* Y6Pt2As (Immm): ML-DFT-r2SCAN interband ε_2 at 0.5 eV 58
* TaSnS4 (P6/mmm): ML-DFT-r2SCAN interband ε_2 at 0.5 eV 2.30
* In5 Mg1 Sr2 (Cmcm): ML-DFT-r2SCAN interband ε_2 at 0.5 eV 53
* Ca1 Mg2 Sn2 Sr1 (P-3m1): ML-DFT-r2SCAN interband ε_2 at 0.5 eV 1.02
* Ca3 Pd20 Sr2 V4 W6 (Pc): ML-DFT-r2SCAN interband ε_2 at 0.5 eV 78
* As3 Cd4 La2 O2 (I4/mmm): ML-r2SCAN+rVV10 interband ε_2 at 0.5 eV 4.09
* Au1 Zn4 Zr5 (P4/mmm): ML-DFT-r2SCAN interband ε_2 at 0.5 eV 53
* rhodium dihydride (Pmmm): ML-DFT-r2SCAN interband ε_2 at 0.5 eV 21.6
* C2 Fe1 Sc2 (P-3m1): ML-DFT-r2SCAN interband ε_2 at 0.5 eV 32.9
* Ir11 Nd4 V6 Zn3 (P4/mmm): ML-DFT-r2SCAN interband ε_2 at 0.5 eV 64
* As4 Co3 Fe1 (Pmm2): ML-DFT-r2SCAN interband ε_2 at 0.5 eV 32.1
* Ag1 Rh1 S1 (C2/m): ML-DFT-r2SCAN interband ε_2 at 0.5 eV 13.9